Properties predicted by machine learning for real and hypothetical materials (not first-principles results):

| formula | symmetry | case | functional | remark | result |
|---|---|---|---|---|---|
| CuFe | Cmme, orthorhombic | Feᵢ diffusion, path: the easiest | ML-r²SCAN on a learned potential's paths | - | barrier height for migration 0.35 eV |
| Hg₁₂Ag | I222, orthorhombic | - | ML-DFT (r2SCAN) | - | predicted band gap Eg 0.00 eV |
| non-crystalline Sb₃₄Se₆₆ (at.%) | - | - | ML-r²SCAN+D3 | a learned potential made the glass | predicted bandgap energy with band tails omitted 1.12 eV |
| non-crystalline Ge₃₅Se₅₃S₁₂ (at.%) | - | - | ML-r²SCAN with HSE06's shift | a learned potential made the glass; this method failed a lab check | predicted Tauc gap 1.54 eV |
| SnGaRhRu (100) | F-43m, cubic | - | ML-DFT (PBEsol) | - | vacuum work function 4.42 eV |
| SmAg₃Se₃ | R-3, rhombohedral | - | ML-r²SCAN+rVV10 | - | B0 53 GPa |
| ordered Ga₀.₂Al₀.₈P | Imm2, orthorhombic | magnesium replacing gallium | ML-r²SCAN with HSE06 band edges | further charges may be stable | ε(0/-) − Ev 0.14 eV |
| MgS/AlₓGa₁₋ₓSb (x = 0.125) interface, coherently strained to (110)-oriented In₀.₄₉Ga₀.₅₁As | - | - | ML-HSE06+SOC | this method failed a lab check | conduction band lineup (second layer measured from the first layer) -0.23 eV |
| BaSe2O | P-421m | (101) surface | ML-DFT (r2SCAN) | - | VBM depth below vacuum 4.56 eV |
| InBe₂Y₁₂LiSi₄S₃₀ | P3, trigonal | - | ML-DFT (r2SCAN) | - | total (electronic + ionic) dielectric constant 16.9 |
| ferroelectric orthorhombic HfO₂ (210)/VTe₂ (0001) [P6₃/mmc] interface | - | - | ML-r²SCAN+rVV10 | this method failed a lab check | ideal work of separation (W_sep) 0.50 J m⁻² |
| cubic CdSe (110)/Sc₂O₂S (0001) interface | - | - | ML-r²SCAN+rVV10 | this method failed a lab check | ideal work of separation (W_sep) 0.33 J m⁻² |